At the ML-r²SCAN with HSE06 band edges level, S vacancy in AgGaSeS (I212121) (in the growth that favours it most) (remark: further charges may be stable) shows a defect formation enthalpy with the Fermi energy at midgap of 1.56 eV. According to ML-r²SCAN+rVV10 with HSE06 band edges, interstitial H in La3BiSe3 (P213) (in the growth that favours it most) (remark: further charges may be stable) has a defect formation enthalpy with the Fermi energy at midgap of 1.12 eV. At the ML model of the study of a defect (r²SCAN+rVV10, against HSE06's band edges) level, antisite S on the P sublattice (SP) in SnP2S6 (R3, no. 146) (remark: further charges may be stable) shows a mid-gap defect formation energy in the most favourable chemical-potential limit of 1.31 eV. According to ML-r²SCAN with HSE06 band edges, a substitutional W impurity at the Ta site (WTa) in tantalum oxynitride (TaON) (P21/c, no. 14) (in the growth that favours it most) (remark: further charges may be stable) has a defect formation enthalpy with the Fermi energy at midgap of 0.40 eV. At the ML-r²SCAN with HSE06 band edges level, a substitutional Sc impurity at the Te site (ScTe) in Ti5Te3Pb2O20 (P31m, no. 157) (in the growth that favours it most) (remark: further charges may be stable) shows a defect formation enthalpy with the Fermi energy at midgap of 1.07 eV. At the ML model of the study of a defect (r²SCAN+rVV10, against HSE06's band edges) level, a Co interstitial (Co_i) in ordered GeTe0.5Se0.5 (Pm, no. 6) (remark: further charges may be stable) shows a mid-gap defect formation energy in the most favourable chemical-potential limit of 1.92 eV. According to ML-r²SCAN+rVV10 with HSE06 band edges, a substitutional F impurity at the S site (FS) in boron disulfide (BS2) (P21/c, no. 14) (in the growth that favours it most) (remark: further charges may be stable) has a defect formation enthalpy with the Fermi energy at midgap of 1.60 eV. At the ML-r²SCAN with HSE06 band edges level, interstitial Sr (Sr_i) in strontium telluride (SrTe) (Fm-3m, no. 225) (in the growth that favours it most) (remark: further charges may be stable) shows a defect formation enthalpy with the Fermi energy at midgap of 1.72 eV. At the ML-r²SCAN with HSE06 band edges level, a substitutional Cl impurity at the O site (ClO) in dicalcium silicate (Ca2SiO4) (Pnma, no. 62) (in the growth that favours it most) (remark: further charges may be stable) shows a defect formation enthalpy with the Fermi energy at midgap of 0.92 eV. At the ML model of the study of a defect (r²SCAN, against HSE06's band edges) level, a N interstitial (N_i) in zinc metavanadate (ZnV2O6) (Pbcn, no. 60) (remark: further charges may be stable) shows a mid-gap defect formation energy in the most favourable chemical-potential limit of 4.90 eV. According to ML-r²SCAN with HSE06 band edges, a substitutional O impurity at the P site (OP) in SrP3 (C2/m, no. 12) (in the growth that favours it most) (remark: further charges may be stable) has a defect formation enthalpy with the Fermi energy at midgap of 2.28 eV. According to ML-r²SCAN with HSE06 band edges, Mg on Ga's site in Ga8SbAs7 (F-43m) (in the growth that favours it most) (remark: further charges may be stable) has a defect formation enthalpy with the Fermi energy at midgap of 0.48 eV.